ML estimates for known or invented materials (not first-principles results).

Formula & Symmetry & Case & Theory & Remark & Result \\
\hline
ZnSe$_{0.5625}$Te$_{0.4375}$/In$_{0.875}$Al$_{0.125}$As$_{0.8125}$P$_{0.1875}$ heterostructure, pseudomorphic on GaAs(001) & - & - & ML-HSE06+SOC & this method failed a lab check & CBM of the second layer relative to the first layer -0.78 eV \\
TaN(100) contact to 1L-SnS$_{2}$ & - & - & ML-r2SCAN+rVV10 with HSE06 band edges & this method failed a lab check & n-type SBH 0.34 eV \\
Im-3m Mo(100) on C2/c Ba2ZnO3(001) & - & - & ML-r2SCAN+rVV10 with HSE06 band edges & this method failed a lab check & n-type SBH 1.00 eV \\
Ba$_{2}$La$_{2}$Sb$_{3}$ & I2$_{1}$3 & (100) surface & ML-r2SCAN+rVV10 & - & work function 2.80 eV \\